Estimated by a model fitted to DFT

| Compound | Space group | System | Theory | Result |
|---|---|---|---|---|
| SiC | - | Hf_i(+2), 4H | surrogate r2SCAN | rate-limiting migration barrier 2.34 eV |
| polar orthorhombic HfO2 | Pca21 | first-neighbour pair formed by the Te_O substitutional defect and the Y-on-Hf substitution | ML-HSE06 | complex binding energy, Te_O(+4) + Y_Hf(-1) → Te_O–Y_Hf(+3) 1.08 eV |